Surrogate-model predictions

With ML-HSE06, we obtain for a Cl-on-As substitution next to a Te-on-As substitution in CuAu-I ordered In0.5Ga0.5As (atomically ordered alloy) (remark: shallow levels aren't counted) a transition level (+/3+) below Ec of 0.38 eV.